Calculated results with some random noise added

InGaZnO4 [P2/m], N on O's site, an ordered alloy / approximate HSE06 / E(0/-1) − E_VBM: 2.19 eV
wurtzite GaN, -2 state of Zr substituting Ga and migrating via a Ga vacancy / approximate r2SCAN / hopping barrier for long-range diffusion (in all three dimensions): 3.06 eV
cubic Sc2O3, Sc vacancy beside substitutional F on the O sublattice / approximate HSE06 (remark: the host may rearrange around F_O–v_Sc(+1)) / transition level above valence band (+1/-2): 1.22 eV
β-Ga2O3 [C2/m], Ge_Ga-N_O pair / approximate HSE06 (remark: the host may rearrange around Ge_Ga–N_O(+3)) / +3/+2 ionization level above the VBM: 0.72 eV